Machine-learning estimates (not calculations)

Calculations on monoclinic C10H8Cl2N2Pb (C2/c, monoclinic) with ML-r2SCAN+rVV10 yield an electron effective mass of 4 m₀.